Estimated by a model fitted to DFT

| formula | space group | case | theory | remark | result |
|---|---|---|---|---|---|
| 2H-MoS2 | P63/mmc | Nb on Mo's site next to Zr on Mo's site | ML-estimated HSE06 | shallow levels aren't counted | transition level above valence band (-2/-3) 0.57 eV |
| monoclinic HfO2 | - | I at a site normally held by O paired with a single Al atom replacing Hf at nearest-neighbour distance | surrogate HSE06 | shallow levels aren't counted | transition level above valence band (+4/+2) 0.99 eV |
| alpha-Al2O3 | - | La on Al's site next to interstitial Na | surrogate HSE06 | shallow levels aren't counted | transition level for +2/+1 relative to the VBM 0.56 eV |
| beta-Ga2O3 | - | substitutional molybdenum on the gallium sublattice next to a gallium vacancy | estimated HSE06 | shallow levels aren't counted | ε(-1/-2) − E_V 2.91 eV |
| monoclinic ZrO2 | P21/c | Be_Zr-O_i pair | surrogate HSE06 | shallow levels aren't counted | +1/0 thermodynamic level (from VBM) 1.09 eV |
| periclase (MgO) | - | Nb on Mg's site next to Sc on Mg's site | ML-HSE06 | shallow levels aren't counted | energy of the 0/-1 transition above the valence band top 6.36 eV |
| silicon | - | Mg at a Si site beside Au replacing a Si atom | ML-HSE06 | shallow levels aren't counted | (+1/0) level measured from the valence band maximum 0.17 eV |
| wurtzite GaN | - | complex of Mo in place of one Ga atom and P on the N site | estimated HSE06 | shallow levels aren't counted | transition level above valence band (+2/+1) 1.5 eV |
| 4H-SiC | - | nearest-neighbor pair of substitutional Al on the Si sublattice and Ag on the Si site | estimated HSE06 | shallow levels aren't counted | transition level above valence band (-1/-2) 1.32 eV |
| β-Si3N4 | - | first-neighbour pair formed by C substituting for Si and Sn occupying one Si site | estimated HSE06 | shallow levels aren't counted | -2/-4 thermodynamic level (from VBM) 4.82 eV |
| cubic In2O3 | - | one Cl atom in place of a host O atom with N occupying one O site as its nearest neighbour | surrogate HSE06 | shallow levels aren't counted | position of the +4/+3 level above the VBM 0.82 eV |
| orthorhombic Si2N2O | - | nearest-neighbor pair of a missing O atom and substitutional Cl on the O sublattice | estimated HSE06 | shallow levels aren't counted | -2/-3 level relative to the VBM 6.55 eV |
| alpha-SnO | P4/nmm | Zn on the Sn site next to a Cr atom at an interstitial site | estimated HSE06 | shallow levels aren't counted | transition level above valence band (+1/0) 0.6 eV |
| wurtzite AlN | - | nearest-neighbor pair of silicon replacing an aluminum atom and arsenic at an aluminum site | surrogate HSE06 | shallow levels aren't counted | ε(+3/+1) − E_V 2.47 eV |
| crystalline InGaZnO4, with Ga and Zn ordered in rows | - | As on Zn's site next to Sn on In's site | ML-predicted HSE06 | shallow levels aren't counted | ε(+3/+2) above the valence band maximum 1.46 eV |
| cubic diamond (carbon) | - | pair made of vanadium in an interstitial position and B on a lattice site | estimated HSE06 | shallow levels aren't counted | (−/0) acceptor level above the valence band 4.86 eV |
| C-type Sc2O3 | - | W replacing a Sc atom beside S on the O site | ML-HSE06 | shallow levels aren't counted | thermodynamic charge transition level (0/-1) from the valence band 4.93 eV |
| bixbyite Y2O3 | - | Co_i defect immediately neighbouring Hf at a site normally held by Y | ML-predicted HSE06 | shallow levels aren't counted | transition level above valence band (+2/+1) 3.96 eV |
| quartz-type GeO2 | - | one Lu atom in place of a host Ge atom next to Al at a site normally held by Ge | ML-predicted HSE06 | shallow levels aren't counted | transition level above valence band (+2/+1) 0.39 eV |
| rutile TiO2 | P42/mnm | Ga_Ti-Ni_i complex | ML-estimated HSE06 | shallow levels aren't counted | +1/0 thermodynamic level (from VBM) 1.83 eV |
| wurtzite ZnO | - | complex of carbon replacing a zinc atom and an iron interstitial | ML-predicted HSE06 | shallow levels aren't counted | transition level above valence band (+1/0) 2.36 eV |
| HfZrO4 | Pc | Mn on the Zr sublattice with an extra H atom between lattice sites as its nearest neighbour, an ordered alloy | ML-predicted HSE06 | shallow levels aren't counted | ε(+1/0) above the valence band maximum 1.64 eV |
| tetragonal SrTiO3 | - | Sc_Ti-Zn_Sr pair | ML-predicted HSE06 | shallow levels aren't counted | ε(0/-1) above the valence band maximum 0.47 eV |
| rutile tin(IV) oxide | - | N-for-O substitution adjacent to a vanadium interstitial defect | ML-predicted HSE | shallow levels aren't counted | transition level ε(+1/+2) measured from the VBM 2.62 eV |